| crystal | symmetry | system | method | ionization potential [eV] |
|---|---|---|---|---|
| rubidium nitride (Rb2N5) | #19 | (011)-oriented surface, from the bulk band edges | ML-r2SCAN+rVV10 | 3.98 |